Estimated by a model fitted to DFT

## ZnTe, Fe–Co defect pair (Fe<sub>Zn</sub>–Co<sub>i</sub>)
surrogate HSE results
binding energy (positive if they attract) (Fe_Zn(0) + Co_i(0) → Fe_Zn–Co_i(0)): 0.26 eV

## alpha-quartz GeO2 (space group P3121), Y on Ge's site next to interstitial F
ML-HSE results
binding energy (positive if they attract) (Y_Ge(-1) + F_i(-1) → Y_Ge–F_i(-2)): 0.11 eV

## hexagonal BN, Be–Ga defect pair (Be<sub>B</sub>–Ga<sub>N</sub>)
ML-predicted HSE results
binding energy (positive if they attract) (Be_B(0) + Ga_N(+2) → Be_B–Ga_N(+2)): 3.7 eV

## C (space group Fd-3m), Ga on C's site next to a vacancy of C
surrogate HSE results
binding energy (positive if they attract) (Ga_C(-1) + v_C(0) → Ga_C–v_C(-1)): 7.09 eV